Formula & Space group & Case & Theory & Remark & E$_{form}$ at the VBM (q = +1) [eV] \\
\hline
Mg$_{2}$Ca$_{2}$GeSi & #99 & point defect Cu$_{\mathrm{Ca}}$, in the growth that favours it most & ML-r2SCAN with HSE06 band edges & further charges may be stable & 2.04 \\
CoAs2 & P21/c & interstitial H, in the growth that favours it most & ML-r2SCAN with HSE06 band edges & further charges may be stable & 1.22 \\
LiGe$_{2}$N$_{3}$ & #36 & point defect N$_{\mathrm{i}}$, in the growth that favours it most & ML-r2SCAN with HSE06 band edges & further charges may be stable & 3.17 \\
MgSr$_{3}$Sb$_{2}$O$_{9}$ & #194 & point defect V$_{\mathrm{Sb}}$, in the growth that favours it most & ML-r2SCAN with HSE06 band edges & further charges may be stable & 3.44 \\
PtTiGe & #216 & point defect H$_{\mathrm{i}}$, in the growth that favours it most & ML-r2SCAN with HSE06 band edges & further charges may be stable & 1.06 \\
Mg$_{4}$Te$_{3}$S & #31 & point defect Cl$_{\mathrm{S}}$, in the growth that favours it most & ML-r2SCAN+rVV10 with HSE06 band edges & further charges may be stable & -1.30 \\
Ga$_{2}$CuAsSe$_{2}$ & #119 & point defect O$_{\mathrm{As}}$, in the growth that favours it most & ML-r2SCAN with HSE06 band edges & further charges may be stable & 1.60 \\
CaAgScS3 & P21/m & Sn on Sc's site, in the growth that favours it most & ML-r2SCAN with HSE06 band edges & further charges may be stable & 0.04 \\
Al$_{4}$GaP$_{5}$ & #44 & point defect H$_{\mathrm{i}}$, in the growth that favours it most & ML-r2SCAN with HSE06 band edges & further charges may be stable & 0.80 \\
GaAlN2 & P3m1 & interstitial H, in the growth that favours it most & ML-r2SCAN with HSE06 band edges & further charges may be stable & 0.01 \\
BeZn$_{3}$Te$_{4}$ & #121 & point defect Al$_{\mathrm{Zn}}$, in the growth that favours it most & ML-r2SCAN+rVV10 with HSE06 band edges & further charges may be stable & -0.82 \\
Sb$_{2}$AsS$_{2}$ & #12 & point defect F$_{\mathrm{S}}$, in the growth that favours it most & ML-r2SCAN+rVV10 with HSE06 band edges & further charges may be stable & 0.25 \\
lead fluoride sulfate & #15 & point defect N$_{\mathrm{O}}$, in the growth that favours it most & ML-r2SCAN with HSE06 band edges & further charges may be stable & 2.87 \\
ferroelectric orthorhombic hafnium dioxide & - & point defect Nb$_{\mathrm{Hf}}$, in the growth that favours it most & ML-r2SCAN with HSE06 band edges & further charges may be stable & -2.49 \\
NiCaF$_{6}$ & #166 & point defect V$_{\mathrm{F}}$, in the growth that favours it most & ML-r2SCAN with HSE06 band edges & further charges may be stable & -0.74 \\
Zr2WO4(AsO4)2 & Pbcn & W vacancy, in the growth that favours it most & ML-r2SCAN with HSE06 band edges & further charges may be stable & 4.58 \\